A fitted model's guesses for materials that may not exist (not calculations).

ML-r²SCAN+rVV10 run on Sr3SnO(100) [Pm-3m] on a PbTiO3(110) [Pm-3m] substrate (remark: this method failed a lab check) finished: work of separation = 1.78 J/m²
ML-r²SCAN+rVV10 run on I4/mcm CuAl2(110) on R3m LuGaZnO4(11-20) (remark: this method failed a lab check) finished: work of separation = 1.82 J/m²
ML-r²SCAN+rVV10 run on Al(110) [Fm-3m] on a BaNb2O6(010) [C222_1] substrate (remark: this method failed a lab check) finished: work of separation = 1.04 J/m²
ML-r²SCAN+rVV10 run on I41/amd YVO4(100) on P-3m1 Hf2N2S(0001) (remark: this method failed a lab check) finished: work of separation = 1.24 J/m²
ML-r²SCAN+rVV10 run on CaAg(010) [Cmcm] on an InN(10-10) [P6_3mc] substrate (remark: this method failed a lab check) finished: work of separation = 1.93 J/m²
ML-r²SCAN+rVV10 run on SnSe(010) [Cmcm] on an AlInP2(100) [P-4m2] [zincblende (110)] substrate (remark: this method failed a lab check) finished: work of separation = 0.51 J/m²
ML-r²SCAN+rVV10 run on Cu3VS4(110) [P-43m] on a Ca3SnO(110) [Pm-3m] substrate (remark: this method failed a lab check) finished: work of separation = 1.51 J/m²
ML-r²SCAN+rVV10 run on Ta2O5(111) [C2/c] on a Li2O(111) [Fm-3m] substrate (remark: this method failed a lab check) finished: work of separation = 1.12 J/m²
ML-r²SCAN+rVV10 run on Fm-3m SrCl2(110) on F-43m BeSe(110) (remark: this method failed a lab check) finished: work of separation = 0.44 J/m²
ML-r²SCAN+rVV10 run on P4/mmm MnGa(001) on Amm2 KNbO3(010) (remark: this method failed a lab check) finished: work of separation = 1.49 J/m²
ML-r²SCAN+rVV10 run on Fd-3m ZnAl2S4(110) on P63/mmc Zn(0001) (remark: this method failed a lab check) finished: work of separation = 0.56 J/m²
ML-r²SCAN+rVV10 run on MoP2(010) [Cmc2_1] on a CuAlTe2(110) [I-42d] substrate (remark: this method failed a lab check) finished: work of separation = 0.71 J/m²
ML-r²SCAN+rVV10 run on F-43m GaN(110) on F-43m CdS(110) (remark: this method failed a lab check) finished: work of separation = 0.97 J/m²
ML-r²SCAN+rVV10 run on In4Se3(100) [Pnnm] on a GaP(110) [F-43m] substrate (remark: this method failed a lab check) finished: work of separation = 0.75 J/m²
ML-r²SCAN+rVV10 run on OsSb2(110) [Pnnm] on a NaI(110) [Fm-3m] substrate, lattice match 2 (remark: this method failed a lab check) finished: work of separation = 0.35 J/m²
ML-r²SCAN+rVV10 run on GaN(11-20) [P6_3mc] on an AgGaS2(101) [I-42d] substrate (remark: this method failed a lab check) finished: work of separation = 0.97 J/m²